Machine-learning estimates, not calculations

We ran estimated r2SCAN+rVV10 on an AlB2-type YSi₂(101̄1)/YSF(0001) stack (remark: this method failed a lab check: work of separation) and found that its work of separation is 0.7 J/m². We ran estimated r2SCAN+rVV10 on a RbH(110)/CuGaS₂(110) stack and found that its work of separation is 0.61 J/m². We ran estimated r2SCAN+rVV10 on a MoSi₂(001)/K₃OI(100) stack (remark: this method failed a lab check: work of separation) and found that its work of separation is 1.56 J/m². We ran estimated r2SCAN+rVV10 on a Nb₃Sn(100)/Ge(100) stack (remark: this method failed a lab check: work of separation) and found that its work of separation is 2.91 J/m². We ran estimated r2SCAN+rVV10 on a HfSi(210)/Cu₃Au(100) stack and found that its work of separation is 3.41 J/m². We ran estimated r2SCAN+rVV10 on a NaScO₂(101̄4)/PbBr₂(101) stack and found that its work of separation is 0.46 J/m². We ran estimated r2SCAN+rVV10 on a ScS(100)/Ru(101̄0) stack and found that its work of separation is 2.79 J/m². When a Mo₃Al₂C(100)/V₃Sb(100) stack is calculated with estimated r2SCAN+rVV10, the work of separation is 4.69 J/m². When an YGe(010)/LaNi₂(110) stack is calculated with estimated r2SCAN+rVV10, the work of separation is 2.46 J/m². When a CuScO₂(112̄0)/NdOCl(001) stack is calculated with estimated r2SCAN+rVV10, the work of separation is 0.55 J/m². When an Al(111)/PdHg(101) stack is calculated with estimated r2SCAN+rVV10, the work of separation is 2.36 J/m². We ran estimated r2SCAN+rVV10 on a Mo₅Ge₃(101)/ZrS₂(0001) stack (remark: this method failed a lab check: work of separation) and found that its work of separation is 1.37 J/m². We ran estimated r2SCAN+rVV10 on P63mc GaN(11-20) on P-3m1 Ba3MgNb2O9(0001) and found that its work of separation is 1.29 J/m². We ran estimated r2SCAN+rVV10 on Pa-3 CuS2(110) on Pnma LaLuO3(001) (remark: this method failed a lab check: work of separation) and found that its work of separation is 1.47 J/m². We ran estimated r2SCAN+rVV10 on P63/m Nb3Te4(10-10) on R-3m NaN3(01-12) (remark: this method failed a lab check: work of separation) and found that its work of separation is 0.71 J/m². We ran estimated r2SCAN+rVV10 on Pnnm CrB4(001) on P63/mmc K3Sb(0001) (remark: this method failed a lab check: work of separation) and found that its work of separation is 0.81 J/m². We ran estimated r2SCAN+rVV10 on an YAg(110)/Mo₃Te₄(101̄1) stack and found that its work of separation is 1.84 J/m². When Pm-3m ScPd3(111) on Pm-3m PrMg(111) is calculated with estimated r2SCAN+rVV10, the work of separation is 2.92 J/m². We ran estimated r2SCAN+rVV10 on Fm-3m K2O(110) on Fm-3m KCl(100) and found that its work of separation is 0.43 J/m². When a PdCu₃(110)/Gd₂BiO₂(101) stack is calculated with estimated r2SCAN+rVV10, the work of separation is 1.76 J/m². We ran estimated r2SCAN+rVV10 on a LaCu₂(101̄1)/NbAu₂(101̄0) stack and found that its work of separation is 3.1 J/m². When a Sb₂S₃(100)/Na₂Se(110) stack is calculated with estimated r2SCAN+rVV10, the work of separation is 0.31 J/m². When Ga(010) on top of Nb₂C(011̄2) (anti-CdI2 type) is calculated with estimated r2SCAN+rVV10 (remark: this method has passed no lab check, and failed one on pairs that react), the work of separation is 3.3 J/m². We ran estimated r2SCAN+rVV10 on Pnma Ni2Si(100) on Pbcn Mo2C(101) and found that its work of separation is 4.5 J/m². When a ThN(110)/YF₃(010) stack is calculated with estimated r2SCAN+rVV10 (remark: this method failed a lab check: work of separation), the work of separation is 0.85 J/m². We ran estimated r2SCAN+rVV10 on a Rh(100)/YZn(111) stack and found that its work of separation is 4.37 J/m². We ran estimated r2SCAN+rVV10 on a Cu₃Al(021)/Au(111) stack and found that its work of separation is 2.82 J/m². When a ZnF₂(100)/ZnSb₂O₆(100) stack is calculated with estimated r2SCAN+rVV10, the work of separation is 2.21 J/m². When a NbAs₂(101̄)/ZnP₂(001) stack is calculated with estimated r2SCAN+rVV10 (remark: this method failed a lab check: work of separation), the work of separation is 0.8 J/m². We ran estimated r2SCAN+rVV10 on a Fe(100)/MgO(100) stack (remark: this method failed a lab check: work of separation) and found that its work of separation is 2.32 J/m². When an YP(100)/BaZrO₃(110) stack is calculated with estimated r2SCAN+rVV10 (remark: this method failed a lab check: work of separation), the work of separation is 1.09 J/m². When a Sr(101̄1)/MgAl₂C₂(101̄1) stack is calculated with estimated r2SCAN+rVV10 (remark: this method failed a lab check: work of separation), the work of separation is 0.98 J/m².